| Compound | Space group | System | Theory | Result |
|---|---|---|---|---|
| Ce2Al2Te5S2 | I4/mmm | - | ML-r2SCAN meta-GGA | m_h* (DOS) 2.44 m_0 |
| KMnBi | P4/nmm | - | ML-r2SCAN meta-GGA | magnetic transition temperature (MFA) 671 K |
| YCuCeSe4 | Imma | absolute temperature 300 K | ML-r2SCAN meta-GGA | heat-capacity-weighted phonon–phonon linewidth in per cent of frequency 2.52 |
| Tl2ZrTe3 | C2/m | absolute temperature 300 K | ML-r²SCAN+rVV10 | lattice thermal conductivity at a grain size of 100 nm 0.50 W/mK |
| tetragonal TiAlN2 (001) [rock salt (100)] deposited on tetragonal CuGaSe2 (101) | - | - | ML-r²SCAN+rVV10 | interfacial dipole -2.90 eV |
| Ir2WSi2 | P3 | - | ML-r2SCAN meta-GGA | second-order elastic constant C33 430 GPa |
| TiAuIn | R3m | absolute temperature 300 K | ML-r2SCAN meta-GGA | lattice thermal conductivity at a grain size of 100 nm 3.66 W/mK |
| CrMoO4F4 | Cmc21 | - | ML-r2SCAN meta-GGA | F_vib including zero-point energy at 100 K 68.6 meV per atom |
| Tl4TeBr2 | I-42d | - | ML-r²SCAN+rVV10 | c-axis hole mass m_h,c 0.78 m_0 |
| HfGeSe3 | Pnma | absolute temperature 300 K | ML-r²SCAN+rVV10 | lattice thermal conductivity at a grain size of 100 nm 1.79 W/mK |
| Ag2ZnSnTe3S | Cm | - | ML-r2SCAN meta-GGA | r2SCAN-calculated gap in the absence of spin-orbit effects 0.13 eV |
| Hf4AsTe5 | C2/m | - | ML-r²SCAN+rVV10 | reflectivity (633 nm) 48.5 % |